Estimates, from a fitted model

For each compound: ML-estimated band-gap energy [eV]; ML-estimated polycrystalline shear modulus [GPa]
Ge$_{0.03}$B$_{0.97}$ is 1.73 165
Bi$_{1.6}$Sb$_{0.4}$Te$_2$S is 0.26 19.6
IrCu$_3$S$_3$ is 0.62 35.4
CuIn0.99Ga0.01Se2 is 1.02 22.1
BaAg1.96Cu0.04SiSe4 is 1.83 15.9
cubic LiCo$_{1.68}$Mn$_{0.32}$O$_4$ (Fd-3m) is 1.03 58
Mo$_2$Rb$_3$LiO$_8$ is 4.58 12.3
Bi$_{0.49}$Sb$_{1.51}$Se$_3$ is 0.93 16.1
Rb$_3$Bi$_{1.71}$Ru$_{0.29}$Br$_9$ is 1.84 6.5
Ag$_2$Sn$_{0.35}$Si$_{0.65}$S$_3$ is 2.14 15.1
Rb2Hg3S4 is 2.64 12.1
Sn$_2$Cr$_3$P$_3$Se$_{14}$ is 0.94 16.8
YbSb2Se4 is 0.63 19.0
V$_2$CoBaK$_2$O$_8$ is 1.99 28.4
HfGeO$_3$ is 3.39 44.7
cubic H$_2$AgYBr$_6$ (Fm-3m) is 4.02 6.3
EuErCu0.95Ag0.05S3 is 1.96 33.3
Na$_{0.8}$Li$_{0.2}$Br is 6.84 11.9
BBr$_{0.91}$Cl$_{0.09}$O is 5.97 8.7
Sn$_3$Ba$_4$O$_9$Cl$_2$ is 3.36 43.5
Al$_{0.2}$In$_{1.8}$S$_3$ is 2.26 23.2
Fe$_2$W$_{0.7}$Mo$_{0.3}$O$_6$ is 1.95 74
BaLa3AgS6 is 2.48 31.1
KGeBr3 is 2.93 6.3